Approximate values from a learned model for real and hypothetical materials (not calculations)

We ran ML-RPBE on a (2 1 1) slab of Zr$_2$MoGe$_2$ (space group #127) and found that its adsorption energy of atomic hydrogen at the GGA-RPBE level is -1.17 eV.

We ran an ML model of the study of adsorption in HSE06+D4 (starting from r²SCAN's structures) on the (11-20) surface of ZnInAsSe (space group R3m) and found that its energy change on sulfur adsorption using the HSE06 hybrid functional with Grimme's D4 dispersion is 0.01 eV.

We ran ML-RPBE on a (112)-oriented Zr2Cu2Dy surface (space group P4/nmm) and found that its adsorption energy of atomic carbon at the GGA-RPBE level is 0.77 eV.

When a (10-1)-oriented surface of barium zinc divanadate (BaZnV2O7) (space group P2_1/c) is calculated with an ML model of the study of adsorption in HSE06+D4 (starting from r²SCAN's structures), the energy change on hydrogen adsorption using the HSE06 hybrid functional with Grimme's D4 dispersion is -0.33 eV.

When a (3 1 0) slab of ScYO$_3$ (space group #12) is calculated with an ML model of the study of adsorption in HSE06+D4 (starting from r²SCAN's structures), the energy change on fluorine adsorption using the HSE06 hybrid functional with Grimme's D4 dispersion is 0.33 eV.

When the (0001) surface of TlAs (space group P-3m1) is calculated with ML-RPBE, the adsorption energy of atomic hydrogen at the GGA-RPBE level is 0.62 eV.

We ran an ML model of the study of adsorption in HSE06 (starting from r²SCAN's structures) on a (10$\bar{1}$4) slab of CeSc$_3$Fe$_2$Ge$_9$ (space group #166) and found that its HSE06 adsorption energy of F is -1.99 eV.

When the (101) surface of Re7FeB16 (space group Pmma) is calculated with ML-RPBE, the adsorption energy of atomic hydrogen at the GGA-RPBE level is -0.66 eV.